A machine-learned model estimated all of the following values to approximate the stated functional; they are not calculations or measurements. Some random noise has been added.

In estimated r²SCAN, the dopant segregation energy associated with an interface between Ir and Si(001) containing one Ge atom in place of a host Si atom (remark: an idealized interface) is 0.3 eV.
Note that the estimated r²SCAN segregation energy (minimum dopant energy over interface sites minus its energy within the semiconductor) for Bi occupying one Si site at the Si(001) face beneath a layer of a-Zr0.9Al0.1O1.95 (remark: an idealized interface; a learned potential made the glass) is -1.1 eV.
System: Ge at a site normally held by Si at an interface site in the HfW2 (relaxed from COD 1538989)/Si(110) stack (remark: an idealized interface); functional: estimated r²SCAN; dopant segregation energy (best interface site relative to the semiconductor interior, negative if the interface is preferred): about -0.3 eV.
Estimated r²SCAN interface segregation energy for an interface between ZrW2 and Si(111) containing the W interstitial (remark: an idealized interface): -2.0 eV.
The estimated r²SCAN result for the segregation energy (best interface site versus semiconductor bulk, negative values favour pile-up) of an extra S atom between lattice sites in the interfacial region of a-TiO2/Si(001) (remark: an idealized interface; a learned potential made the glass) is -2.45 eV.
Estimated interface segregation energy (referenced to the dopant inside the semiconductor, negative if the best interface site attracts it) for Hf3Ge2 on Ge(110) with substitutional Sn on the Ge site at the interface (remark: an idealized interface) (estimated r²SCAN): about -0.11 eV.
For the segregation energy (energy change on moving the dopant from inside the semiconductor to its most stable interface site) of substitutional Zn in the interfacial region of PtSn/Si(111) (remark: an idealized interface), estimated r²SCAN yields -1.5 eV.
For Ga on a host lattice site located at the SiGe(110)/Sc (hcp) boundary (remark: an idealized interface), the estimated r²SCAN interface segregation energy is about -0.5 eV.
The estimated r²SCAN best-site segregation energy (interface minus semiconductor interior) for a substitutional Zn atom in the interfacial region of HfSn (relaxed from COD 2310242)/Si(001) (remark: an idealized interface) is -1.9 eV.
The estimated r²SCAN number for the interface segregation energy of the F interstitial at the interface of alpha-FeSi2 (tetragonal) on SiGe(001) (remark: an idealized interface) is -2.6 eV.
The estimated r²SCAN interfacial segregation energy for C on a host lattice site at the plane of contact between ScSi and Ge(001) (remark: an idealized interface) is -1.86 eV.
Within the estimated r²SCAN approximation, the segregation energy per dopant atom for Be occupying one Ge site where a-Lu0.8Nb0.2O1.7 meets Ge(001) (remark: an idealized interface; a learned potential made the glass) takes the value -1.79 eV.
With the estimated r²SCAN functional, the interfacial dopant segregation energy for the NbC/Si(001) heterointerface hosting the Cr interstitial (remark: an idealized interface) works out to -3.0 eV.
System: P occupying one Si site at the interface that Si(001) forms with a-Si0.9Ge0.1O2 (remark: an idealized interface; a learned potential made the glass); functional: estimated r²SCAN; interface segregation energy (lowest-energy interface site minus semiconductor bulk site): 0.1 eV.
For Ti3Rh5 on Si(111) with Zr at an interstitial site at the interface (remark: an idealized interface), we find the estimated r²SCAN dopant segregation energy (positive if the dopant prefers the semiconductor interior to every interface site) to be -3.2 eV.
